The numbers that follow are not calculations or measurements: all are machine-learned estimates of what the specified method would give. Some random noise has been added.

The complex binding energy (sum of the two neutral formation energies minus that of the neutral pair) that surrogate HSE06 assigns to S occupying one Ge site directly beside Ni on a host lattice site in Ge is 2.01 eV.
Estimated sequential binding energy (energy with which the preformed neutral cluster holds one further neutral interstitial) for the Na interstitial attached to a single Te4V defect in silicon (surrogate HSE06): about 0.75 eV.
For an interstitial Zn atom at the amorphous TaYO4/Si(001) interface (remark: an idealized interface; a learned potential made the glass), the energy of segregation (dopant at the optimal interface site minus dopant in the semiconductor) at the surrogate r2SCAN level of theory is about -1.00 eV.
Note that the surrogate r2SCAN interfacial work of separation (both surfaces relaxed, impurity retained by the one that binds it more strongly) for the Ru(0001)-on-rutile-type RuO2(110) interface carrying P at 10.2 atoms per nm² (remark: not checked against measurements) is 1.89 J/m2.
